Predictions of a model fitted to DFT for possibly hypothetical materials (not simulated directly)

At the ML-DFT (r2SCAN) level, Ca2MgAg3 [Fmmm] shows a plasma frequency of 5.47 eV.
According to ML-DFT (r2SCAN), Sc2MgSn2 [C2/m, No. 12] has a plasma frequency of 2.21 eV.
At the ML-DFT (r2SCAN) level, Sc4In5Al2 [P2/m, No. 10] shows a plasma frequency of 3.36 eV.
According to ML-DFT (r2SCAN), CaAg2Au8 [R3m] has a plasma frequency of 5.27 eV.
At the ML-DFT (r2SCAN) level, Sr4Ag3RuAu4 [C2/m, No. 12] shows a plasma frequency of 2.78 eV.
At the ML-DFT (r2SCAN) level, Zr4UTiNi2Ir2 [Amm2, No. 38] shows a plasma frequency of 2.24 eV.
At the ML-DFT (r2SCAN) level, MnAu6In [P4/mmm, No. 123] shows a plasma frequency of 6.26 eV.
At the ML-DFT (r2SCAN) level, WFe2Ga [I-4m2, No. 119] shows a plasma frequency of 3.64 eV.
According to ML-DFT (r2SCAN), FeNi12In3 [P4/mmm] has a plasma frequency of 3.94 eV.
At the ML-r²SCAN+U level, Ni2(SO4)3 [C2/c, No. 15] shows a plasma frequency of 0.56 eV.
According to ML-DFT (r2SCAN), Hf3Ta4TiC3N [Pnma, No. 62] has a plasma frequency of 3.06 eV.
According to ML-DFT (r2SCAN), ZnAl4Ga5 [C2, No. 5] has a plasma frequency of 8.64 eV.
According to ML-DFT (r2SCAN), PtRh5Te8 [F-43m, No. 216] has a plasma frequency of 2.59 eV.
At the ML-DFT (r2SCAN) level, Zr6CrFe5 [Immm, No. 71] shows a plasma frequency of 3.44 eV.
According to ML-DFT (r2SCAN), Co2NiIn4 [R-3m, No. 166] has a plasma frequency of 3.31 eV.
At the ML-DFT (r2SCAN) level, Au2Al [I4/mmm, No. 139] shows a plasma frequency of 7.88 eV.
At the ML-DFT (r2SCAN) level, YZrAsPt6Rh [Pmmm] shows a plasma frequency of 3.29 eV.
At the ML-DFT (r2SCAN) level, Y6Co2C [P2_1/c, No. 14] shows a plasma frequency of 1.30 eV.
At the ML-DFT (r2SCAN) level, Ti6FePd [C2/m, No. 12] shows a plasma frequency of 2.58 eV.
According to ML-DFT (r2SCAN), Ca10In2Ga12Ni9Au14 [Amm2] has a plasma frequency of 3.55 eV.
According to ML-DFT (r2SCAN), Hf2Ti5In5 [C2/m, No. 12] has a plasma frequency of 1.67 eV.
According to ML-DFT (r2SCAN), YMn2In [Fm-3m] has a plasma frequency of 3.21 eV.
At the ML-r²SCAN+rVV10 level, Pd4Cu3H3 [I4mm, No. 107] shows a plasma frequency of 5.36 eV.
At the ML-DFT (r2SCAN) level, Hf2Fe3Si6Ni2Ge [P6_3/mmc, No. 194] shows a plasma frequency of 2.67 eV.
According to ML-DFT (r2SCAN), Ca3Be2Cu2RuPt4 [Cm] has a plasma frequency of 3.34 eV.
At the ML-DFT (r2SCAN) level, MnFeSi5 [Amm2, No. 38] shows a plasma frequency of 1.94 eV.
At the ML-DFT (r2SCAN) level, SrIr12B6 [R-3m, No. 166] shows a plasma frequency of 2.94 eV.
At the ML-DFT (r2SCAN) level, TaMnCo4 [P3m1, No. 156] shows a plasma frequency of 3.06 eV.
At the ML-DFT (r2SCAN) level, Ca2La2AlAg2Pt2 [Pmc2_1, No. 26] shows a plasma frequency of 2.71 eV.
At the ML-DFT (r2SCAN) level, Ti3Rh7 [C2/m, No. 12] shows a plasma frequency of 4.07 eV.
At the ML-DFT (r2SCAN) level, CaLa2Ge9Ir4Au2 [P4/m] shows a plasma frequency of 3.23 eV.
At the ML-r²SCAN+rVV10 level, La5Hf6ScTe13 [P3] shows a plasma frequency of 2.07 eV.